{"formula": "WMn2Co4Os", "sg": "P4/mmm", "xc": "ML-DFT-r2SCAN", "plasma frequency [eV]": 3.25}
{"formula": "CuPt6Sb", "sg": "P4/mmm, No. 123", "xc": "ML-DFT-r2SCAN", "plasma frequency [eV]": 3.80}
{"formula": "CoHfC2", "sg": "Amm2, No. 38", "xc": "ML-DFT-r2SCAN", "plasma energy in r2SCAN [eV]": 3.05}
{"formula": "Cu24Ag2Ir7Pt14Rh", "sg": "P63/mmc", "xc": "ML-DFT-r2SCAN", "plasma frequency [eV]": 3.66}